Surrogate-model predictions

1. monoclinic HfO2, single Ta atom replacing Hf with substitutional Li on the Hf site as its nearest neighbour: ML-estimated HSE06 (remark: shallow levels aren't counted) ε(-2/-3) − E_V 5.27 eV
2. α-Al2O3, C on Al's site next to interstitial Li: surrogate HSE06 (remark: shallow levels aren't counted) ε(-3/-4) referenced to the valence band edge 7.04 eV
3. 4H-SiC (P63mc), Be at a site normally held by Si as a nearest neighbour of Ge occupying one C site: ML-HSE06 (remark: shallow levels aren't counted) transition level for +1/0 relative to the VBM 0.44 eV
4. baddeleyite (ZrO2), Na occupying one Zr site and Ti at a site normally held by Zr on neighbouring sites: surrogate HSE06 (remark: shallow levels aren't counted) ε(-1/-3) above the valence band maximum 1.7 eV